A machine-learned model estimated all of the following values to approximate the stated functional; they are not calculations or measurements. Some random noise has been added.

Result for a substitutional fluorine dopant paired with interstitial zirconium in Ge, ML-predicted HSE06 level, binding energy (positive if they attract) (between neutral defects): 2.4 eV.
The ML-predicted r²SCAN+rVV10 result for the relaxed work of separation (impurity left on the energetically preferred surface) of a film of Li(110) on N-terminated ε-Fe2N-type Ta2N(-12-11) with Cl at 0.17 monolayer coverage at the interface (remark: this method has passed no lab check, and failed one on pairs that react) is 2.3 J m-2.
The work of separation after relaxation for the CuPd(110)/In2O3(110) (bixbyite type) interface with 0.58 ML of B (remark: this method failed a lab check: a work of adhesion's change between two substrates), according to ML-predicted r²SCAN+rVV10, is 1.9 J m-2.
The ML-predicted HSE06 result for the E_bind (neutral defects, energy cost of separating the pair) of Hf on a lattice site next to Ti at an interstitial site in silicon (Si) is about 1.0 eV.
Going by ML-predicted r2SCAN, the best-site segregation energy (interface minus semiconductor interior) for the Mn interstitial sitting between the Sc film and the Ge(111) surface (remark: an idealized interface) should be about -2.7 eV.
In ML-predicted HSE06, the binding energy E_b (positive = bound) for neutral pair from neutral constituents associated with Sc on Hf's site next to Si on O's site in HfZrO4 (Pc, an ordered alloy) is 1.48 eV.
For the Pt(111)/pseudobrookite-type Ta3N5(110) boundary decorated with 8.9e14 S atoms per square centimetre (remark: not checked against measurements), ML-predicted r2SCAN gives the relaxed work of separation (impurity left on the energetically preferred surface) as 0.0 J m-2.
With ML-predicted r2SCAN, the film-substrate work of separation (including relaxation, with the impurity remaining on the surface where it is more stable) for Al2O3(100) (β-gallia type) covered first with F at a coverage of 0.90 ML and then with Sn(100) (remark: not checked against measurements) is 0.5 J m-2.
For reference, the ML-predicted HSE06 binding energy (> 0 is attractive) for neutral pair from neutral constituents for the Co_Si-Fe_i associate in zinc-blende Si0.5Ge0.5 (ordered alloy) is 2.1 eV.
At the ML-predicted r2SCAN level, the segregation energy (minimum dopant energy over interface sites minus its energy within the semiconductor) for a substitutional C atom at an interface site in the Hf5Ge3/SiGe(001) stack (remark: an idealized interface) is -1.8 eV.
ML-predicted r2SCAN best-site segregation energy (interface minus semiconductor interior) for Mg substituting for Ge placed at the ZrGe2-on-Ge(110) interface (remark: an idealized interface): about -1.5 eV.
Note that the ML-predicted r2SCAN dopant segregation energy (positive if the dopant prefers the semiconductor interior to every interface site) for the Fe interstitial at the boundary between Si(110) and a film of Pt3In (remark: an idealized interface) is about -2.0 eV.
In ML-predicted HSE06, the binding energy of the complex for neutral pair from neutral constituents (positive means attraction) associated with Cr on Ge's site next to Pt on Si's site in zinc-blende SiGe (F-43m, an ordered alloy) is 0.6 eV.
Within the ML-predicted r2SCAN approximation, the dopant segregation energy for substitutional Se on the Si site at the interface between Pt (fcc) and Si(001) (remark: an idealized interface) takes the value -2.27 eV.
Next is interstitial Mn held at a dopant-vacancy complex of composition Mg2V in germanium, where ML-predicted HSE06 puts the interstitial detachment energy (cost of moving the added interstitial far from the cluster, all species neutral) at 2.2 eV.
[ML-predicted r2SCAN] The energy of segregation (dopant at the optimal interface site minus dopant in the semiconductor) for interstitial Cu at the interface of Si(001) with an overlayer of HfRu (relaxed from COD 1538250) (remark: an idealized interface) is -1.25 eV.
ML-predicted HSE06 predicts the total neutral-cluster binding energy for the vacancy-dopant cluster PGa3V in diamond-cubic germanium (No. 227) to be 3.13 eV.
Here the binding energy (positive if they attract) (between neutral defects) for a nearest-neighbor As_O–Bi_O pair in tetragonal GeO2 is given by ML-predicted HSE06 as 0.8 eV.
